These calculated values have been blurred a little, so none is exact

According to approximate HSE06, a Mg_Hf substitution paired with substitutional yttrium on the hafnium sublattice in HfO2 (space group Pca21) (remark: the host may rearrange around Mg_Hf(+1)) has a complex binding energy, Mg_Hf(+1) + Y_Hf(-1) → Mg_Hf–Y_Hf(0) of 0.72 eV.

At the approximate HSE06 level, Al on Ga's site next to C on O's site in β-Ga2O3 shows a binding energy for Al_Ga(0) + C_O(0) → Al_Ga–C_O(0) of -0.25 eV.

At the approximate HSE06 level, one Ga atom in place of a host Al atom next to substitutional Ca on the Al site in w-AlN shows a binding energy (positive if they attract) (between neutral defects) of 0.33 eV.